Estimates from a network trained on simulations for known or invented materials

ML-r²SCAN run on Cs₁₅As₅Se₄S₆O₅₀ [P2₁] finished: double refraction = 0.016